Surrogate-model predictions

formula  space group  system  theory  remark  result
wurtzite AlN  P63mc  substitutional Y on the Al sublattice beside a C_Al substitution  surrogate HSE06  -  binding energy for C_Al(-3) + Y_Al(0) → C_Al–Y_Al(-3) 1.04 eV
quartz-type GeO2  -  first-neighbour pair formed by one C atom in place of a host O atom and Y substituting for Ge  ML-predicted HSE06  shallow levels aren't counted  ε(-2/-3) referenced to the valence band edge 5.27 eV
4H-SiC  -  Ca at a site normally held by C adjacent to a single Sc atom replacing Si  ML-HSE06  -  binding energy (positive if they attract) (Ca_C(+2) + Sc_Si(0) → Ca_C–Sc_Si(+2)) 2.12 eV
β-Si3N4  -  one Sn atom in place of a host Si atom adjacent to a vacant Si site  surrogate HSE06  -  energy lowering upon pairing, Sn_Si(0) + v_Si(-4) → Sn_Si–v_Si(-4) 0.65 eV